# ML estimates for known or invented materials

crystal & symmetry & case & functional & energy cost of swapping two nearby atoms [eV] \\
\hline
YFe$_{11}$Si & Imm2 & Fe–Si antisite pair, charge: 0 & ML-r2SCAN & 0.14 \\
La$_{2}$NRh$_{3}$Si$_{4}$ & P$\bar{4}$m2 & Rh–N antisite pair, charge: 0 & ML-r2SCAN & 0.04 \\
BaAu$_{2}$Ga$_{2}$ & I4/mmm & Au–Ba antisite pair, charge: 0 & ML-r2SCAN & 3.20 \\
AlRhS & C2/c & Al and Rh on each other's sites, charge: 0 & ML-r2SCAN & 2.62 \\
Dy4NiGa12 & Im-3m & Ga and Ni on each other's sites, charge: 0 & ML-r2SCAN & 1.68 \\
Nb$_{2}$Co$_{2}$InBi & I$\bar{4}$2d & Co–In antisite pair, charge: 0 & ML-r2SCAN+rVV10 & 3.01 \\
Nb$_{3}$Au & P4/mmm & Au–Nb antisite pair, charge: 0 & ML-r2SCAN & 0.74 \\
CaCu$_{2}$As$_{2}$ & I4/mmm & As–Cu antisite pair, charge: 0 & ML-r2SCAN & 1.82 \\
Fe2AlB2 & Cmmm & Al and Fe on each other's sites, charge: 0 & ML-r2SCAN & 2.12 \\
In$_{3}$ScO$_{6}$ & R$\bar{3}$ & Sc–In antisite pair, charge: 0 & ML-r2SCAN & 0.20 \\
Pr$_{2}$Ni$_{5}$B$_{4}$ & C2/m & B–Ni antisite pair, charge: 0 & ML-r2SCAN & 1.72 \\
Hg$_{3}$Se$_{2}$S & Cmc2$_{1}$ & Hg–S antisite pair, charge: 0 & ML-r2SCAN+rVV10 & 1.90 \\
ScGeS3 & P-31m & Ge and Sc on each other's sites, charge: 0 & ML-r2SCAN+rVV10 & 2.16 \\
YPd$_{2}$B$_{2}$C & I4/mmm & C–Pd antisite pair, charge: 0 & ML-r2SCAN & 3.46 \\
Ta$_{12}$MoSe$_{33}$ & C2 & Mo–Ta antisite pair, charge: 0 & ML-r2SCAN & 0.45 \\
Ba$_{2}$GaN & Pnma & Ga–Ba antisite pair, charge: 0 & ML-r2SCAN & 3.40 \\
TiV$_{8}$Si$_{3}$O$_{28}$ & P$\bar{1}$ & V–Ti antisite pair, charge: 0 & ML-r2SCAN & 1.08 \\
GeSe & Pnma & Ge–Se antisite pair, charge: 0 & ML-r2SCAN+rVV10 & 2.50 \\
Cu4SnP8 & I41/a & Cu and Sn on each other's sites, charge: 0 & ML-r2SCAN & 2.35 \\
La4Ru3Au & P4/mmm & Au and Ru on each other's sites, charge: 0 & ML-r2SCAN & -0.21 \\
Sr$_{4}$P$_{2}$Se & Fd$\bar{3}$m & P–Se antisite pair, charge: 0 & ML-r2SCAN+rVV10 & 0.57 \\
LuTaC2 & R-3m & Ta and C on each other's sites, charge: 0 & ML-r2SCAN & 10.40 \\
La$_{7}$C$_{2}$Bi$_{3}$ & Cmmm & C–Bi antisite pair, charge: 0 & ML-r2SCAN & 3.09 \\
Ag$_{4}$ZrS$_{4}$ & I$\bar{4}$2m & Zr–Ag antisite pair, charge: 0 & ML-r2SCAN & 2.69 \\
MnFe$_{2}$IrO$_{6}$ & P$\bar{1}$ & Fe–Mn antisite pair, charge: 0 & ML-r2SCAN & 0.16 \\
La$_{5}$CoRh & P2$_{1}$/m & Co–La antisite pair, charge: 0 & ML-r2SCAN & 3.09 \\
TiAsGa$_{5}$ & P4/mmm & Ga–Ti antisite pair, charge: 0 & ML-r2SCAN & 1.17 \\
Ba$_{3}$HgO$_{4}$ & I$\bar{4}$2m & Hg–Ba antisite pair, charge: 0 & ML-r2SCAN & 1.25 \\
NbRhP$_{2}$ & Pnma & Rh–Nb antisite pair, charge: 0 & ML-r2SCAN & 2.33 \\
Sc$_{3}$TlO$_{6}$ & Ia$\bar{3}$ & Tl–Sc antisite pair, charge: 0 & ML-r2SCAN & 0.68 \\
Y$_{2}$Er$_{6}$TiO$_{6}$ & P$\bar{4}$3m & Y–Er antisite pair, charge: 0 & ML-r2SCAN & -0.18 \\
Ni10GeH4O17 & Fmmm & Ge and Ni on each other's sites, charge: 0 & ML-r2SCAN & 0.55 \\